crystal  symmetry  system  theory  remark  electron affinity [eV]
M-fergusonite NbPrO4  -  (310) surface, from the bulk band edges  ML-hybrid DFT (HSE06)  4f levels left out  2.08
AlIn2AsSe3  P2221  (101) surface, from the bulk band edges  ML-r2SCAN+rVV10  -  4.63